Estimated by a model fitted to DFT

Task: estimate the surrogate r2SCAN+rVV10 result for I4/mmm Hf3Te2(001) on Pnma PtSi(100).
Answer: ideal work of separation 0.56 J m-2

Q: What does surrogate r2SCAN+rVV10 give for cubic La(100)/orthorhombic K2Se3(010) (remark: this method failed a lab check: work of separation)?
A: The ideal work of separation is 2.96 J m-2.

Task: estimate the surrogate r2SCAN+rVV10 result for tetragonal CuAu(001)/hexagonal AuSn(10-10).
Answer: ideal work of separation 2.23 J m-2

Q: What does surrogate r2SCAN+rVV10 give for R-3m RbErO2(0001) on Fm-3m SnF3(111)?
A: The ideal work of separation is 0.82 J m-2.

Task: estimate the surrogate r2SCAN+rVV10 result for orthorhombic HfSi2(021)/cubic MgS(100) (remark: this method failed a lab check: work of separation).
Answer: ideal work of separation 0.4 J m-2

Q: What does surrogate r2SCAN+rVV10 give for hexagonal BaAg5(0001)/bcc V(100)?
A: The ideal work of separation is 2.78 J m-2.

Q: What does surrogate r2SCAN+rVV10 give for Sb(0001) bonded to BaO(001) (remark: this method failed a lab check: a work of adhesion's change between two substrates)?
A: The ideal work of separation is 0.37 J m-2.

Task: estimate the surrogate r2SCAN+rVV10 result for C2 Ni5Ge3(110) on Pnma NiSi(011).
Answer: ideal work of separation 3.33 J m-2

Task: estimate the surrogate r2SCAN+rVV10 result for cubic RuAl(100)/bcc V(111).
Answer: ideal work of separation 7.1 J m-2

Task: estimate the surrogate r2SCAN+rVV10 result for R-3m MoB2(10-14) on P63/mmc Ti(10-10).
Answer: ideal work of separation 5.14 J m-2

Q: What does surrogate r2SCAN+rVV10 give for rock-salt NdS(100)/cubic AlP(110) (remark: this method failed a lab check: work of separation)?
A: The ideal work of separation is 0.89 J m-2.

Task: estimate the surrogate r2SCAN+rVV10 result for rutile IrO2(101)/cubic Li3Sb(111) (remark: this method failed a lab check: work of separation).
Answer: ideal work of separation 1.81 J m-2